Estimates for ideal, clean interfaces

crystal & theory & remark & work of separation [J/m²] \\
\hline
Sr$_{2}$Ru$_{3}$O$_{10}$(100) (C2/m) on a Ca$_{3}$SiO(110) (Pnma) substrate & ML-predicted r2SCAN+rVV10 & this method failed a lab check: work of separation & 3.2 \\
InBi(001) (P4/nmm) on a VB(010) (Cmcm) substrate & ML-predicted r2SCAN+rVV10 & - & 2.6 \\
Sr$_{3}$V$_{2}$O$_{8}$(01$\bar{1}$2) (R$\bar{3}$m) on a La$_{2}$Hf$_{2}$O$_{7}$(110) (Fd$\bar{3}$m) substrate & ML-predicted r2SCAN+rVV10 & - & 1 \\
Cmcm ZrSi2(010) on R-3m Sr2NBr(10-11) & ML-predicted r2SCAN+rVV10 & this method failed a lab check: work of separation & 0.7 \\